About these data: all values are estimated by a machine-learned model of the named method and are neither calculated nor measured. Some random noise has been added.

[surrogate HSE06 hybrid DFT] The attachment energy (one extra neutral interstitial joining a neutral cluster, positive if bound) for a single Bi2V defect in Ge after capturing Fe at an interstitial site is 2.0 eV.
For the binding energy Eb (energy cost of separating the pair) for neutral defects of a Hf atom occupying a Si lattice site adjacent to a Se atom occupying a Si lattice site in zinc blende SiGe (an ordered alloy), surrogate HSE06 hybrid DFT yields 0.6 eV.
With surrogate r²SCAN+rVV10, the relaxed separation work (lower of the values for leaving the impurity on the film or on the substrate) for Cu3Au (111) deposited over 5.3e14 atoms/cm² of Mn on rock salt-structured MgO (001) (remark: this method failed a lab check: a work of adhesion's change between two substrates) is 1.1 J m-2.
Surrogate r²SCAN+rVV10 work of separation (relaxed separated slabs minus the joined interface, per unit area, with the impurity on its preferred side) for In (101) in contact with lithium niobate-structured LiNbO3 (11-20) across an interface containing S at 8.6 atoms per nm² (remark: this method failed a lab check: a work of adhesion's change between two substrates): about 0.5 J m-2.
The work of adhesion (energy per area to part the interface into relaxed surfaces, leaving the impurity where the energy is lower) for a film of Cd (0001) on matlockite-structured LaOBr (001) with 1.2e15 atoms/cm² of Cl at the interface (remark: not checked against measurements), according to surrogate r2SCAN meta-GGA, is about 0.2 J m-2.
Result for the defect in germanium made by adding an interstitial Au atom to a cluster of two Te substituted next to a vacancy, surrogate HSE06 hybrid DFT level, incremental binding energy (separate cluster and interstitial minus the combined complex, all neutral): 3.0 eV.
Note on a substitutional Fe impurity at the Ga site next to a substitutional Sb impurity at the N site in wurtzite GaN (No. 186): binding energy (positive if they attract) (between neutral defects) with surrogate HSE06 hybrid DFT is 2.57 eV.
Surrogate HSE06 hybrid DFT E$_{bind}$ (neutral pair from neutral constituents, positive = bound) for Be on Ga's site next to interstitial Cu in wurtzite GaN (P63mc): 4.0 eV.
Surrogate r2SCAN meta-GGA segregation energy (energy change on moving the dopant from inside the semiconductor to its most stable interface site) for Fe at an interstitial site at the junction of Nb3Au2 and SiGe (110) (remark: an idealized interface): -2.4 eV.
For reference, the surrogate r2SCAN meta-GGA segregation energy (minimum dopant energy over interface sites minus its energy within the semiconductor) for one Fe atom in an interstitial position at the buried interface of Zr3Si2 (U3Si2 type)-covered Ge (110) (remark: an idealized interface) is -2.6 eV.
Next is AgMg (110) on wurtzite-structured GaN (10-10) with C at an areal density of 5.1 nm^-2 between them (remark: this method failed its lab check), where surrogate r²SCAN+rVV10 puts the impurity-modified work of separation at about 1.2 J m-2.
When an interface between NbIr and SiGe (001) containing substitutional Zn on the Si site (remark: an idealized interface) is treated with surrogate r2SCAN meta-GGA, the bulk-to-interface transfer energy (dopant energy at the best interface site minus that in the semiconductor) is -1.0 eV.
In surrogate HSE06 hybrid DFT, the incremental binding energy (separate cluster and interstitial minus the combined complex, all neutral) associated with an interstitial Zn atom trapped by a vacancy decorated with four B on adjacent substitutional sites in diamond cubic Si is 3.9 eV.
The table lists the surrogate r2SCAN meta-GGA segregation energy (final minus initial energy as the dopant leaves the semiconductor interior for the best interface site) for an extra Pt atom between lattice sites at the interface of Si (001) with an overlayer of Co (hcp) (remark: an idealized interface) as -2.27 eV.
For the interfacial work of separation (both surfaces relaxed, impurity retained by the one that binds it more strongly) of Ag (001) in contact with Al-ended 211 MAX-structured Ti2AlC (0001) across an interface containing 2.1 F atoms per square nanometre (remark: this method has passed no lab check, and failed one on pairs that react), surrogate r²SCAN+rVV10 yields 1.84 J m-2.
